{"compound": "Br₃C₂I₃Rb₈", "space_group": "R3̄m, rhombohedral", "system": "(0001) slab", "method": "ML-r2SCAN", "ionization potential [eV]": 4.25}
{"compound": "IrN₂O₁₀Y₃Zn", "space_group": "P2₁/c, monoclinic", "system": "(100) slab", "method": "ML-r2SCAN", "ionization potential [eV]": 5.02}
{"compound": "B₃CaSi", "space_group": "Pna2₁, orthorhombic", "system": "(110) slab", "method": "ML-r2SCAN", "ionization potential [eV]": 3.49}
{"compound": "Cd₃Li₂Te₄", "space_group": "P4̄3m, cubic", "system": "(331) slab", "method": "ML-r2SCAN+rVV10", "ionization potential [eV]": 5.48}
{"compound": "C₂₇GeSi₂₆", "space_group": "F4̄3m, cubic", "system": "(111) slab", "method": "ML-r2SCAN", "ionization potential [eV]": 5.28}
{"compound": "GaIrMgO₄", "space_group": "P4₁22, tetragonal", "system": "(110) slab", "method": "ML-r2SCAN+U", "ionization potential [eV]": 4.82}
{"compound": "Cl₅Dy₃S₂", "space_group": "Pnma, orthorhombic", "system": "(110) slab", "method": "ML-r2SCAN+rVV10", "remark": "4f levels left out", "ionization potential [eV]": 7.00}
{"compound": "K2MoS4", "space_group": "Pnma", "system": "(010) surface", "method": "ML-r2SCAN+rVV10", "ionization potential [eV]": 5.78}